formula  symmetry  method  remark  result
Gd6Zr5Co2GeB4  Cmc2_1  ML-r²SCAN  -  magnetisation 1.06 T
MgPdF4  I4/mcm  ML-r²SCAN  -  transverse sound speed 2.9 km/s
C19H15F3N2  P-1  ML-r2SCAN+rVV10 shifted to the HSE06 gap  -  birefringence at 589 nm 0.5
K2AgEuCl6  R-3m  ML-r2SCAN+rVV10  -  absorption of a small sphere in water (400 to 700 nm) 2.5 μm²/μm³
amorphous Y0.57Na0.43O1.07  -  ML-r2SCAN+rVV10  a learned potential made the glass  mean bond length 2.33 Å
Ag4ScSn  P4/mmm  ML-r²SCAN  -  formation energy with spin-orbit coupling -0.1 eV/atom
Y2Zn2Sn3  Cmcm  ML-r²SCAN  -  unscreened plasma energy of free electrons 2.6 eV
Ag4Sn2Tl5  C2/m  ML-r2SCAN+rVV10  -  permittivity at 633 nm (ε1) -20
La2Y2Tl2CuAgS8  Cmcm  ML-r2SCAN and r2SCAN+rVV10  -  ionic permittivity 15
Sr2Zn2Hf3  Cmcm  ML-r²SCAN  -  lowest plasmon 12 eV
Ba2Pd4Zn2Ga  I4/mmm  ML-r²SCAN  -  wavelength (dip in reflectance) 508 nm
Fe0.79La0.15Hf0.06 glass  -  ML-r²SCAN  a learned potential made the glass  mean coordination 12